Ca2TeS (P21) | ML-r2SCAN+rVV10 | estimated bandgap 2.33 eV